Neural-network predictions.

glassy SiMgON (27.3 at.% Si, 13.5 at.% Mg, 41.5 at.% O and 17.8 at.% N) was studied in ML-r2SCAN with HSE06's shift (remark: a learned potential made the glass; this method failed a lab check), where its estimated Tauc gap equals 5.35 eV.
Within ML-r2SCAN with HSE06's shift, amorphous Ge57Ti17Te26 (remark: a learned potential made the glass; this method failed a lab check) is found to have an estimated Tauc gap of 0.85 eV.
Within ML-r2SCAN with HSE06's shift, glassy Ge-Te-O (cation ratio Ge:Te = 83:17) (remark: a learned potential made the glass; this method failed a lab check) is found to have an estimated Tauc gap of 4.48 eV.
Within ML-r2SCAN with HSE06's shift, glassy La–In–As–Te (20 at.% La, 13 at.% In, 9 at.% As and 58 at.% Te) (remark: a learned potential made the glass; this method failed a lab check) is found to have an estimated Tauc gap of 1.22 eV.